Ba6Sr14Ni5O25 (Cc, monoclinic) was studied in ML-r2SCAN+U and HSE06, where its high-frequency dielectric constant equals 3.71.

Within ML-DFT-r2SCAN, Sc3YSe6 (R-3, rhombohedral) is found to have an optical dielectric constant calculated with r2SCAN of 7.60.

Within ML-DFT-r2SCAN, Ca2GeSiN4 (I-42m, tetragonal) is found to have an optical dielectric constant calculated with r2SCAN of 5.06.

In2SiS3 (P-1, triclinic) was studied in ML-r2SCAN and r2SCAN+rVV10, where its high-frequency dielectric constant equals 8.0.

Li3PS4 (Pmn21) was studied in ML-DFT-HSE06, where its high-frequency dielectric constant equals 3.76.

KLi3Te2 (P1, triclinic) was studied in ML-DFT-HSE06, where its high-frequency dielectric constant equals 4.28.

Al4TaN5 (P3m1, trigonal) was studied in ML-DFT-HSE06, where its high-frequency dielectric constant equals 6.18.

La4O4Se2S (Amm2) was studied in ML-DFT-r2SCAN, where its optical dielectric constant calculated with r2SCAN equals 6.41.